Machine-learning estimates for known or invented materials (not first-principles results):

With ML-PBEsol, we obtain for monoclinic Y2Al9V5B8N9 (space group Pm) a compression modulus of 210 GPa.
With ML-r2SCAN+rVV10, we obtain for trigonal Cd2GeCl6 (space group P-31m) a predicted band gap of 3.23 eV.
With an ML model of a dielectric-dependent hybrid + SOC, we obtain for the β-Ga1.5In0.5O3/β-Ga0.5Al1.5O3 heterojunction, (001) orientation, at the in-plane lattice constant of β-Al0.25Ga1.75O3 (remark: this method failed a lab check) a conduction-band offset (β-Al1.5Ga0.5O3 minus β-In0.5Ga1.5O3) of 1.65 eV.
With ML-r2SCAN with HSE06 band edges, we obtain for the point defect P_S in orthorhombic Li3BS3 (space group Pnma) (remark: further charges may be stable) a (1+/0) CTL above the VBM of 1.30 eV.
With ML-DD-RSH-CAM, we obtain for the point defect Vac_O in monoclinic Zr3TeS2O15 (space group C2/c) (remark: further charges may be stable) a (1+/0) CTL above the VBM of 3.84 eV.
Calculations on tetragonal NaCa3In10Sn5Pt2 (space group P4/mmm) with ML-r²SCAN yield a predicted band gap of 0.00 eV.
With an ML model of a dielectric-dependent hybrid + SOC, we obtain for the LaScO3/CaSnO3 heterojunction, (001) orientation, at the in-plane lattice constant of YInO3 (remark: this method failed a lab check) a conduction-band offset (CaSnO3 minus LaScO3) of -2.25 eV.
Calculations on the point defect Fe_Sn in monoclinic TiSnO4 (space group Cm) with ML-r2SCAN with HSE06 band edges (remark: further charges may be stable) yield a (0/1-) CTL above the VBM of 1.25 eV.
Calculations on Si0.96875Ge0.03125/Si0.625Ge0.375 on Si0.75Ge0.25(001) with ML-HSE06 + SOC (remark: this method failed a lab check) yield a valence-band offset (Si0.96875Ge0.03125 minus Si0.625Ge0.375) of -0.25 eV.
Calculations on the interface between AuSn and N-terminated diamond (110) with ML-r2SCAN with HSE06 band edges (remark: this method failed a lab check) yield an n-SBH of 2.17 eV.
Calculations on amorphous silicon hafnium boron oxide (Hf/(Si+Hf+B) = 0.35, B/(Si+Hf+B) = 0.09) with ML-r2SCAN+rVV10 (remark: a learned potential made the glass) yield a mass density (ρ) of 4.45 g/cm3.
Calculations on Tc2FeAl3 (space group Pmmm) with ML-r²SCAN yield a compression modulus of 173 GPa.
Calculations on cubic Ta3Fe2MoC2 (space group Pm-3m) with ML-PBEsol + SOC yield a room-temperature resistivity of 59 μΩ·cm.
With ML-r2SCAN+rVV10 with HSE06 band edges, we obtain for the point defect Co_Ti in orthorhombic Ba2TiS4 (space group Pnma) (remark: further charges may be stable) a (1+/0) CTL above the VBM of 0.62 eV.
Calculations on the P63mc AlN (0001)A/P213 FeSi (100) heterointerface with ML-r2SCAN+rVV10 with HSE06 band edges yield a valence-band offset (AlN minus FeSi) of -2.01 eV.
Calculations on interstitial H in Cu2In2SeS3 (space group C2) with an ML model of the study of a defect (r2SCAN, against HSE06's band edges) (remark: further charges may be stable) yield a defect formation energy (DFE) with E_F at the center of the band gap, under defect-favoring growth conditions of 1.36 eV.
With ML-PBEsol+U, we obtain for orthorhombic KNbV2O8 (space group Pnma) a total (electronic + ionic) dielectric constant of 15.4.
With ML-r2SCAN+U, we obtain for Ba3TlNi2SnMo2O11 (space group P1) a hole effective mass of 3.8 mₑ.
Calculations on C on P's site in Al5P3Se3 (space group Pmm2) (in the growth that favours it most) with ML-r2SCAN with HSE06 band edges (remark: further charges may be stable) yield an E_form (E_F at midgap) of 1.08 eV.
With ML-r2SCAN+rVV10, we obtain for amorphous Si53B38Fe9 oxide (remark: a learned potential made the glass) a mass density (ρ) of 2.25 g/cm3.
With ML-r²SCAN, we obtain for the (111) surface of monoclinic V2Cr6Mn (space group C2/m) a workfunction of 3.98 eV.
With ML-r2SCAN+rVV10, we obtain for monoclinic PbMo2O8 (space group C2/c) an isotope-pure κ_ph at T = 300 K, averaged over directions (BTE, r2SCAN) of 3.11 W m⁻¹ K⁻¹.
Calculations on Zn(0001) on BeO(10−10) (wurtzite structure) with ML-r2SCAN+rVV10 with HSE06 band edges yield an n-SBH of 4.86 eV.
With ML-r2SCAN+U+rVV10, we obtain for rhombohedral KIn2PuBr6 (space group R3) a predicted band gap of 1.74 eV.
With an ML model of a learned potential, we obtain for amorphous aluminum magnesium silicon oxide (Al0.83Mg0.14Si0.03O1.445) a mass density (ρ) of 2.88 g/cm3.
Calculations on tetragonal Hf3Te5As5 (space group P4/m) with ML-r²SCAN yield an average linear thermal expansivity at T = 300 K of 12.5 10⁻⁶/K.
With ML-r2SCAN+rVV10 with HSE06 band edges, we obtain for the Pm-3m SrTiO3 (110)/C2/m HgCdO2 (100) heterointerface a valence-band offset (SrTiO3 minus HgCdO2) of -0.34 eV.
Calculations on YScO3/K0.5Ag0.5NbO3 on KTaO3(001) with an ML model of a dielectric-dependent hybrid + SOC (remark: this method failed a lab check) yield a valence-band offset (YScO3 minus K0.5Ag0.5NbO3) of -0.45 eV.
Calculations on the (101) surface of tetragonal Ta4SiB (space group P4/mcc) with ML-r²SCAN yield a workfunction of 3.86 eV.
With ML-r²SCAN, we obtain for the interface between Ta3Au and Si (001), with interfacial Sb a specific interfacial energy of 0.85 J/m2.
Calculations on the (210) surface of orthorhombic ZrTaP (space group Pnma) with ML-r²SCAN yield a workfunction of 3.97 eV.
Calculations on the interface between NbRh3 and Ge (111) with ML-r²SCAN yield a specific interfacial energy of 0.31 J/m2.